Estimates, from a fitted model

# ML-estimated linear thermal expansion coefficient [×10⁻⁶ K⁻¹]; ML-estimated volume per atom [Å³]; ML-estimated thermal conductivity [W/(m K)]; ML-estimated formation energy [eV/at.]; ML-estimated bulk modulus B [gigapascals]
BaCd2CuSe4 [F-43m, #216] | 13 26.6 0.68 -1.0 43.5
Zn2Ru | 13 13.85 29 -0.16 152
Rh0.4Nb0.6 [Im-3m] | 9 16.20 14 -0.30 223
Ag2Ca3 [R-3, #148] | 25 30.1 35 -0.27 31.7
PZn | 11 17.48 3.1 -0.30 80
Te0.06Cs0.94Cl | 44 38.7 0.59 -2.2 15.4
NiP2Sn | 11 17.18 18 -0.28 99
KTa0.34Nb0.66O3 | 7.9 12.98 5.4 -2.8 149
ZrN0.187Bi0.748 | 11 22.2 4.1 -0.9 105
titanium orthosilicate | 4.9 10.76 6.1 -3.2 173